Estimates, from a fitted model

Columns: ML-estimated Young's modulus [GPa]; ML-estimated characteristic Debye temperature [kelvin]; ML-estimated mean atomic volume [Å³/atom]; ML-estimated Vickers hardness [GPa]; ML-estimated melting point [K]
Fe3.83Si0.17Al0.95 [I4/mcm] is 175 430 12.19 5.1 1538
TbSnS is 87 243 24.4 2.57 1614
LiEuF4 is 87 357 12.19 3.33 1202
Ta0.06V0.94C is 458 900 9.41 31.2 2980
Cr0.8Ru0.2 is 261 496 12.53 5.4 1832
YbSc3C3 is 142 425 14.70 8.0 2034
TaSc2Sn is 116 281 21.3 3.85 1900
Zr2Nb3S2N3 is 256 431 13.86 9.3 2198
La3Si2 [No. 127] is 77 238 28.2 3.80 1658
Fe4O is 117 308 11.45 5.5 1420
Ti6V4C7Au3 is 274 502 12.00 8.3 2235
Cu3Si is 167 394 11.92 7.7 1219
ZnCo10P3 is 200 405 11.32 8.1 1360
Zr6Be9In4Se27 is 60 242 22.7 3.46 1421
InMo5P2 is 245 385 15.17 8.5 1903
BaDy2Ga2O7 is 177 431 13.63 8.4 1969